Crystal; Symmetry; Case; Theory; Remark; Result
CsLaGeS₄; P2₁/m; -; ML-r2SCAN+rVV10; -; predicted energy band gap 2.72 eV
Mg2Al3Si2; C2/m; (31-1) surface; ML-DFT (r2SCAN); -; surface energy σ 0.75 J/m^2
amorphous SnZrO4 on 4H-SiC; -; -; ML-r2SCAN with hybrid band edges; "a learned potential made the glass; this method failed a lab check"; ΔEc (insulator relative to the semiconductor) -0.83 eV
Fd-3m LaRh2(111) on I4/mmm Ca4As2O(001); -; -; ML-r2SCAN+rVV10; this method failed a lab check; work of separation (WoS) 1.57 J/m^2
a-B₀.₆₉Zn₀.₁₇Al₀.₁₄O₁.₄₁₅; -; -; ML-DFT (r2SCAN); a learned potential made the glass; static dielectric constant 5.46
Li₃MgSbO₅; P1̄; -; ML-DFT (r2SCAN); -; predicted energy band gap 4.22 eV
SiO₂/HfO₂ (amorphous, oxide dipole layer with Li/In = 75/25); -; -; ML-DFT (r2SCAN); "a learned potential made the glass; this method failed a lab check; the HfO2 is largely crystalline"; ΔVT -0.760 V
CsSr3TiGe2BiO12; P-1; -; ML-DFT (r2SCAN); -; shear modulus of elasticity 49.0 GPa